Machine-learning estimates (not simulated directly):

| crystal | space group | system | theory | result |
|---|---|---|---|---|
| orthorhombic SnMnCs2Se4 | Fddd | T = 300 K | ML-r2SCAN | isotopically pure lattice thermal conductivity 0.48 W/(m K) |
| CN | P4/nmm | at 300 K | ML-r2SCAN+rVV10 | isotopically pure lattice thermal conductivity 184 W/(m K) |
| trigonal MgLi2Se2 | P-3m1 | - | ML-r2SCAN+rVV10 | mean lattice thermal conductivity with one isotope of each element at 300 K by the Boltzmann equation in r2SCAN 5.1 W/(m K) |
| triclinic TaBa2SeO6 | P-1 | T = 300 K | ML-r2SCAN+U | isotopically pure lattice thermal conductivity 1.95 W/(m K) |
| monoclinic Ac3O7P | C2/m | temperature: 300 | ML-r2SCAN | mean lattice thermal conductivity with one isotope of each element at 300 K by the Boltzmann equation in r2SCAN 1.92 W/(m K) |
| tetragonal UNa2GeO6 | P42/m | - | ML-r2SCAN | mean lattice thermal conductivity with one isotope of each element at 300 K by the Boltzmann equation in r2SCAN 1.61 W/(m K) |
| orthorhombic MoSc3O7 | P212121 | T = 300 K | ML-r2SCAN+U | isotopically pure lattice thermal conductivity 2.87 W/(m K) |
| monoclinic Fe2TlRbF6 | Cc | T = 300 K | ML-r2SCAN+U | isotopically pure lattice thermal conductivity 0.98 W/(m K) |
| Be3Sb2P4 | P21/c | temperature: 300 | ML-r2SCAN+rVV10 | mean lattice thermal conductivity with one isotope of each element at 300 K by the Boltzmann equation in r2SCAN 17.5 W/(m K) |
| rhombohedral NiMgO2 | R-3m | - | ML-r2SCAN | mean lattice thermal conductivity with one isotope of each element at 300 K by the Boltzmann equation in r2SCAN 27.3 W/(m K) |
| monoclinic Fe3Zn3Ti3LiO14 | C2/m | T = 300 K | ML-r2SCAN+U | isotopically pure lattice thermal conductivity 7.3 W/(m K) |
| triclinic Co2Nd2GeO7 | P1 | T = 300 K | ML-r2SCAN | isotopically pure lattice thermal conductivity 3.3 W/(m K) |
| monoclinic Sb2TeO8 | C2/m | temperature: 300 | ML-r2SCAN+rVV10 | mean lattice thermal conductivity with one isotope of each element at 300 K by the Boltzmann equation in r2SCAN 20.1 W/(m K) |
| Na7YAl2HgTeO12 | C2 | - | ML-r2SCAN | mean lattice thermal conductivity with one isotope of each element at 300 K by the Boltzmann equation in r2SCAN 2.55 W/(m K) |
| monoclinic ordered RbMg2In0.5Ga0.5Te4 | C2/m | T = 300 K | ML-r2SCAN+rVV10 | isotopically pure lattice thermal conductivity 0.45 W/(m K) |
| Hf3In2FeSe6S4 | P-42m | at 300 K | ML-r2SCAN | isotopically pure lattice thermal conductivity 3.12 W/(m K) |
| Sr2CuSn4Ge2O9 | C2/m | temperature: 300 | ML-r2SCAN+rVV10 | mean lattice thermal conductivity with one isotope of each element at 300 K by the Boltzmann equation in r2SCAN 1.66 W/(m K) |
| hexagonal MnRb2F6 | P63mc | T = 300 K | ML-r2SCAN+U | isotopically pure lattice thermal conductivity 0.82 W/(m K) |
| monoclinic Zn2P2O7 | C2 | T = 300 K | ML-r2SCAN | isotopically pure lattice thermal conductivity 2.48 W/(m K) |
| monoclinic Zn2Ge3O8 | Cc | T = 300 K | ML-r2SCAN | isotopically pure lattice thermal conductivity 11.3 W/(m K) |
| cubic Sr4GeP4 | P-43n | - | ML-r2SCAN+rVV10 | mean lattice thermal conductivity with one isotope of each element at 300 K by the Boltzmann equation in r2SCAN 3.4 W/(m K) |
| rhombohedral ThZnN2 | R-3m | - | ML-r2SCAN | mean lattice thermal conductivity with one isotope of each element at 300 K by the Boltzmann equation in r2SCAN 10.3 W/(m K) |
| monoclinic Cd2MnMg2S6 | C2/m | T = 300 K | ML-r2SCAN | isotopically pure lattice thermal conductivity 2.43 W/(m K) |
| trigonal GaSiCN | P3m1 | - | ML-r2SCAN | mean lattice thermal conductivity with one isotope of each element at 300 K by the Boltzmann equation in r2SCAN 236 W/(m K) |